Machine-learning estimates, not calculations

crystal; space group; system; method; binding energy of the +2 complex [eV]
zinc-blende CdTe; F-43m; nearest-neighbour pair of the I-on-Te substitution and one H atom in an interstitial position; estimated HSE06; -0.21